To the reader: each result here is what a machine-learned model estimates the named functional would give, not a calculation or measurement. Some random noise has been added.

Within surrogate HSE06, the binding energy (positive if they attract) (between neutral defects) for interstitial O next to interstitial Sc in diamond cubic Si (Fd-3m) comes to 0.7 eV.
The entry for a cluster of one S and three Sn substituted next to a vacancy in diamond-cubic germanium (remark: all defects neutral) records the surrogate HSE06 cumulative binding energy as 3.85 eV.
When a complex of one vacancy and one Se and two Ge on adjoining lattice sites in silicon is treated with surrogate HSE06, the full dissociation energy (cost of separating the cluster into a vacancy and individual dopants, all neutral) is about 3.9 eV.
If surrogate HSE06 is used for the Au–Pd complex (Au_Si–Pd_i) in zinc-blende SiGe (alloy with ordered site occupancy), the resulting pairing energy (neutral pair from neutral constituents, energy released on pairing) is 1.11 eV.
In the case of the vacancy-dopant cluster Si2BV in diamond-cubic germanium (Fd-3m), the total complex binding energy (summed formation energies of the neutral constituents minus that of the neutral cluster) from surrogate HSE06 is about -0.12 eV.
The surrogate HSE06 data give the binding energy (positive if they attract) (between neutral defects) for an Au–Ca defect pair (Au_i–Ca_Si) in Si as 2.8 eV.
Surrogate HSE06 predicts the binding energy of the complex for neutral pair from neutral constituents (positive means attraction) for Ba on Si's site next to interstitial Ru in diamond cubic Si (Fd-3m) to be 2.65 eV.
